Compound, Functional, Remark, Density [g/cm³]
amorphous Ni79Zr14Ti7, ML-r2SCAN, a learned potential made the glass, 8.4
amorphous Te12Se88, ML-r²SCAN+rVV10, a learned potential made the glass, 4.4
melt-quenched amorphous Hf₀.₉Lu₀.₁O₁.₀₂N₀.₆₂, ML-r²SCAN+rVV10, a learned potential made the glass, 10.0
amorphous Pd76Ti14La10 oxide, ML-r²SCAN+rVV10, a learned potential made the glass, 5.9